Estimates, from a fitted model

ML-estimated highest zone-center phonon frequency [cm-1]
SrCd2V2O8, 886
MnGa2NiO6, 687
RbLiV2S6, 532
Gd2SrNiO5, 746
K2.92Sc0.08NaCr2O8, 949
H4PbBr3N, 2169
Cs5TbPtCl4Br6, 268
Li0.015Na0.015MnO2, 768
TeSbAg, 174
HfSiS4, 579
Li2Mn(WO4)2, 897
In2MnO5 (space group Pna21), 714
Rb3GeTe3, 209
Zr6Fe7Ga16, 291
Mn2As0.6P1.4O7, 1134
Ca2Ru2N3O10, 1285
holmium thiophosphate (space group #141), 579
Cs2Hf0.99Re0.01Cl6, 320
Al0.02CCa0.0114Fe0.6Mg0.3686O3, 1472
Cl2PdC2, 1742
GeSe4Sb2, 217
AlGaP8Mo3, 506
Y2MnBaO6, 700
KAlSe2, 406